crystal, theory, remark, E [GPa]
Ta79Cu21 amorphous alloy, ML-r²SCAN, a learned potential made the glass; the modulus is about 15% above a fully relaxed glass's, 132